ML-r²SCAN+rVV10 gives KBaBiTeO$_{6}$ (F$\bar{4}$3m, #216) a formation energy of -1.90 eV atom⁻¹.
ML-r²SCAN gives Ba2Cu3O4I2 (I4/mmm) a formation energy of -1.54 eV atom⁻¹.
ML-r²SCAN+U predicts that Gd$_{3}$Fe$_{5}$O$_{12}$ (P$\bar{1}$, #2) has a formation energy of -2.51 eV atom⁻¹.
ML-r²SCAN+U+rVV10 predicts that Bi$_{2}$Se$_{4}$O$_{15}$ (P$\bar{1}$, #2) has a formation energy of -0.93 eV atom⁻¹.